Machine-learning estimates, not calculations

Q: What does ML-estimated r²SCAN+rVV10 give for Zr5Si3(10-10) [P63/mcm] on a LaSn3(110) [Pm-3m] substrate?
A: The work of interfacial separation is 2.6 J/m^2.

Q: What does ML-estimated r²SCAN+rVV10 give for WB2(0001) [P63/mmc] on an InAs(111)A [F-43m] substrate (remark: this method failed a lab check: work of separation)?
A: The work of interfacial separation is 2.9 J/m^2.

Q: What does ML-estimated r²SCAN+rVV10 give for IrF3(10-14) [R-3c] on a CuInSe2(110) [I-42d] substrate?
A: The work of interfacial separation is 1.9 J/m^2.

Q: What does ML-estimated r²SCAN+rVV10 give for I4/mmm NbGa3(101) on Fm-3m Pd(100)?
A: The work of interfacial separation is 3.9 J/m^2.